## amorphous La75B25 oxide
ML-r2SCAN+rVV10 results
remark: a learned potential made the glass
ΔE_form: -3.51 eV per atom